Estimated by a model fitted to DFT

- cubic MgO (100) on a cubic NiO (100) substrate: surrogate r²SCAN+rVV10 ideal work of separation 2.7 J m-2